Machine-learning estimates, not calculations

Crystal  Method  Remark  Work of separation [J/m²]
VB2(10-12) (P6/mmm)/GeTe(100) (Fm-3m)  ML-predicted r2SCAN+rVV10  this method failed a lab check: work of separation  2.45
BaTe(100) (Fm-3m)/Rb2Se3(010) (Cmc21)  ML-predicted r2SCAN+rVV10  -  0.28
MoO2(10-1) (P21/c)/YPt3(111) (Pm-3m)  ML-predicted r2SCAN+rVV10  -  1.87
P42/mnm CoGa3(111) on Fm-3m BaF2(111)  ML-predicted r2SCAN+rVV10  this method failed a lab check: work of separation  0.49
CdBr2(0001) (P63mc)/GaN(10-10) (P63mc)  ML-predicted r2SCAN+rVV10  -  0.3
Ta2GaC(0001) (P63/mmc)/Rh(111) (Fm-3m)  ML-predicted r2SCAN+rVV10  -  6.28
Fm-3m YH2(111) on Fm-3m Li3Sb(111)  ML-predicted r2SCAN+rVV10  this method failed a lab check: work of separation  0.77
YN(100) (Fm-3m)/KMgF3(100) (Pm-3m)  ML-predicted r2SCAN+rVV10  -  0.73
Co2Si(001) (Pnma)/PtS(101) (P42/mmc)  ML-predicted r2SCAN+rVV10  this method failed a lab check: work of separation  2.22
Fd-3m Ti2C(100) on Imma BaAg2(112)  ML-predicted r2SCAN+rVV10  -  1.78
BiO2(111) (C2/c)/ZnCN2(110) (I-42d)  ML-predicted r2SCAN+rVV10  -  0.83
film of Zn(0001) on FeB-type HfSi(210)  ML-predicted r2SCAN+rVV10  this method has passed no lab check, and failed one on pairs that react  1.88
CaMg2As2(10-11) (P-3m1)/CaCl2(110) (Pnnm)  ML-predicted r2SCAN+rVV10  -  0.33
HfC(100) (Fm-3m)/Cu3Ge(001) (Pmmn)  ML-predicted r2SCAN+rVV10  -  2.2
Zr(0001) (P63/mmc)/Ti4O5(001) (I4/m)  ML-predicted r2SCAN+rVV10  -  3.07
SrRuO3(010) (Pnma)/ZrGe(110) (Pnma)  ML-predicted r2SCAN+rVV10  -  3.15
TiAl(101) on In2O3(110) (bixbyite structure)  ML-predicted r2SCAN+rVV10  this method failed a lab check: a work of adhesion's change between two substrates  2.96
Fm-3m Co2MnSn(100) on Pm-3n V3Sn(110)  ML-predicted r2SCAN+rVV10  -  5.34
PaIr3(111) (Pm-3m)/SrMg(100) (Pm-3m)  ML-predicted r2SCAN+rVV10  -  2.94
Pd4S(110) (P-421c)/SrSe(100) (Fm-3m)  ML-predicted r2SCAN+rVV10  this method failed a lab check: work of separation  1.49
Pm-3m RuAl(100) on Pm-3m ThRh3(110)  ML-predicted r2SCAN+rVV10  -  5.06
Co2MnGe(110) (Fm-3m)/Ba2MgWO6(111) (Fm-3m)  ML-predicted r2SCAN+rVV10  this method failed a lab check: work of separation  1.16
Fd-3m La2Sn2O7(100) on I4/mmm Sr2ZnN2(001)  ML-predicted r2SCAN+rVV10  -  1.62
Hf(10-10) (P63/mmc)/PdCoO2(01-15) (R-3m)  ML-predicted r2SCAN+rVV10  -  4.97
Mg(0001) on LaPO4(001) (monazite structure)  ML-predicted r2SCAN+rVV10  this method failed a lab check: a work of adhesion's change between two substrates  0.65
VN(100) (Fm-3m)/BaZnO2(01-12) (P3121)  ML-predicted r2SCAN+rVV10  this method failed a lab check: work of separation  1.36
Pm-3m KMgH3(110) on Pnma Bi2S3(100)  ML-predicted r2SCAN+rVV10  -  0.48
LiO(11-20) (P63/mmc)/Si3N4(10-10) (P31c)  ML-predicted r2SCAN+rVV10  -  2.92
TlInSe2(110) (I4/mcm)/FeF2(110) (P42/mnm)  ML-predicted r2SCAN+rVV10  -  0.8
CoGa3(001) (P42/mnm)/SrZrO3(100) (Pm-3m)  ML-predicted r2SCAN+rVV10  this method failed a lab check: work of separation  1.5
NbAs(001) (I41md)/NaH(100) (Fm-3m)  ML-predicted r2SCAN+rVV10  this method failed a lab check: work of separation  2.15
ZnGa2S4(100) (I-4)/CaWO4(001) (I41/a)  ML-predicted r2SCAN+rVV10  -  0.61